Compound  Space group  Functional  Interband imaginary permittivity ε″ at 3 eV
NbIr4Zn3  C2/m, #12  ML-r²SCAN  23.5
EuSc2Se3  R-3m, #166  ML-r²SCAN  1.99
ScNi2Zn2  C2/m  ML-r²SCAN  14.0
Ca2Pd4GeBi3  P-4m2, #115  ML-r²SCAN+rVV10  8.2
Y2ScZrSb2  Immm, #71  ML-r²SCAN+rVV10  10.9
MgCu4In2  R-3m, #166  ML-r²SCAN  12.0
Ir3NbGe2  Pmc21, #26  ML-r²SCAN  20.2
HfGa2Si  Cmcm  ML-r²SCAN  24.1
Sr4Ca2Nb3Ir6Pd2  P4mm, #99  ML-r²SCAN  13.0
Y5Sb3  Pnma  ML-r²SCAN+rVV10  10.4
TaNi2Se3  P21/m, #11  ML-r²SCAN+rVV10  10.6
Hf9Zr3V8Si12  Cmce  ML-r²SCAN  14.5
Ca2RhNiSi2  P-3m1, #164  ML-r²SCAN  7.38
Cr8Co2Cu3Pd2S20  Cmmm, #65  ML-r²SCAN  9.6
La5Ce3  P63/mcm, #193  ML-r²SCAN  9.3
K2SnGe3Sb19  I4/mmm, #139  ML-r²SCAN+rVV10  16.4
NiCuZn  I4mm, #107  ML-r²SCAN  9.2
Ba3Pt2Ga9  Immm, #71  ML-r²SCAN  12.8
Sr2MgAu2  Immm  ML-r²SCAN  3.20
Zr2Ni2Ge3  Cmcm, #63  ML-r²SCAN  15.5
ScHf2Ag4Si4  Immm, #71  ML-r²SCAN  17.0
Ti4ZnAsC2  P-6m2, #187  ML-r²SCAN  14.3
ZnNi2Ag  P42/m, #84  ML-r²SCAN  9.8
Zn2Ga2Si5Ag10Pb5  P-62m, #189  ML-r²SCAN  14.5
AlRhNb3  Cmcm  ML-r²SCAN  18.4
ScAsSe  I4/mmm, #139  ML-r²SCAN  12.1
HfCu5In2  Immm, #71  ML-r²SCAN  13.7
Rh7Ag3  C2/m, #12  ML-r²SCAN  12.4
V3Mn3GeSi2  P-62m  ML-r²SCAN  15.1
Y2Cu2Ge3  Cmcm, #63  ML-r²SCAN  17.3
Sr2PdSn2  C2/m, #12  ML-r²SCAN  9.1
Mo2AgPd5  P4/mmm  ML-r²SCAN  18.8